Surrogate-model predictions

compound & space group & case & functional & migration barrier [eV] \\
\hline
3C-carborundum & - & interstitial N diffusion, singly negative & ML-HSE06 & 2.3 \\
rhombohedral lanthanum aluminium oxide & - & interstitial Ca diffusion, doubly positive & surrogate r2SCAN & 1.61 \\
bixbyite diindium trioxide & - & In-vacancy-assisted migration of In-site Ni, doubly negative & ML-predicted HSE06 & 2.13 \\
diamond-cubic elemental silicon & - & Si-vacancy-assisted migration of Si-site Zr, singly negative & ML-r2SCAN & 1.89 \\
rutile germanium(IV) oxide & - & interstitial vanadium diffusion, net charge +4 & estimated r2SCAN & 0.91 \\
SnO & P4/nmm & Mn migration by the interstitial mechanism, tetragonal, charge +1 & estimated r2SCAN & 0.65 \\
fcc iridium & - & Ir-vacancy-assisted migration of Ir-site Hf & estimated r2SCAN & 2.54 \\
GaP & F-43m & W migration by the interstitial mechanism, zinc-blende, charge +1 & ML-predicted r2SCAN & 1.03 \\
zinc-blende ZnTe & - & interstitial C diffusion, doubly positive & estimated r2SCAN & 0.7 \\
tetragonal zirconium(IV) oxide & - & interstitial Sb diffusion, net charge +5 & ML-estimated r2SCAN & 2.97 \\
tetragonal strontium titanium trioxide & - & interstitial Ga diffusion, singly positive & ML-estimated HSE06 & 1.13 \\
polar orthorhombic hafnium(IV) oxide & - & interstitial N diffusion, triply positive & ML-estimated r2SCAN & 0.9 \\
hcp cobalt metal & - & Co-vacancy-assisted migration of Co-site vanadium & surrogate r2SCAN & 0.79 \\
bixbyite yttrium sesquioxide & - & interstitial vanadium diffusion, singly positive & surrogate HSE06 & 1.92 \\
wurtzite beryllium monoxide & - & interstitial Ga diffusion, triply positive & ML-predicted r2SCAN & 1.7 \\
rutile tin(IV) oxide & - & Sn-vacancy-assisted migration of Sn-site As, triply negative & estimated r2SCAN & 2.8 \\
Sc2O3 & Ia-3 & Cu migration by the interstitial mechanism, bixbyite, charge +2 & surrogate r2SCAN & 1.15 \\
fluorite-type calcium difluoride & - & interstitial Br diffusion, singly positive & surrogate r2SCAN & 1.19 \\
θ-aluminum(III) oxide & - & interstitial Re diffusion, triply positive & ML-estimated r2SCAN & 1.48 \\
fcc elemental rhodium & - & Rh-vacancy-assisted migration of Rh-site Cl & ML-r2SCAN & 1.22 \\
TiO2 & I41/amd & Co migration by the interstitial mechanism, anatase, charge 0 & ML-predicted r2SCAN & 0.8 \\
zinc-blende boron nitride & - & interstitial Bi diffusion, singly positive & ML-predicted HSE06 & 2.3 \\
wurtzite gallium mononitride & - & Ga-vacancy-assisted migration of Ga-site Re, triply negative & ML-predicted r2SCAN & 2.48 \\
ZnS & F-43m & Ru migration by the interstitial mechanism, zinc-blende, charge +1 & ML-HSE06 & 0.79 \\
rock-salt titanium(III) nitride & - & Ti-vacancy-assisted migration of Ti-site La & ML-estimated r2SCAN & 4.26 \\
wurtzite zinc monoxide & - & Zn-vacancy-assisted migration of Zn-site Ni, net charge 0 & ML-estimated r2SCAN & 1.28 \\
zinc-blende cadmium(II) telluride & - & interstitial Ge diffusion, net charge 0 & estimated r2SCAN & 0.51 \\
β-gallium sesquioxide & - & interstitial Si diffusion, net charge 0 & ML-HSE06 & 0.59 \\
β-trisilicon tetranitride & - & interstitial O diffusion, doubly positive & estimated r2SCAN & 1.34 \\
diamond-cubic carbon & - & C-vacancy-assisted migration of C-site Co, net charge 0 & estimated r2SCAN & 7.28 \\
bulk 2H-tungsten(IV) selenide & - & interstitial Ni diffusion, doubly positive & ML-predicted r2SCAN & 1.17 \\
ordered crystalline indium gallium zinc oxide & - & interstitial I diffusion, singly negative & ML-r2SCAN & 0.9 \\